Tl on amorphous Al2O3 / ML-r²SCAN (remark: a learned potential made the glass; this method failed a lab check) / EWF: 3.7 eV
crystalline Nb3Pt on top of a-HfSiO4, with 2 interfacial O atoms per nm² / ML-r²SCAN (remark: a learned potential made the glass; this method failed a lab check) / EWF: 4.2 eV
Sn on top of a-ZrO2 / ML-r²SCAN (remark: a learned potential made the glass; this method failed a lab check) / EWF: 4.2 eV
Pt3In on top of a-HfO2 / ML-r²SCAN (remark: a learned potential made the glass; this method failed a lab check) / EWF: 4.7 eV